amorphous Ge39Sb18Se43 by ML-r2SCAN+rVV10 (remark: a learned potential made the glass) → mean coordination number ⟨r⟩ 3
Zn3Cu9Pt5Au6 (space group Pm, monoclinic) by ML-DFT-r2SCAN → optical absorption per unit volume of a small spherical particle in water between 700 and 1350 nm 4.3 μm²/μm³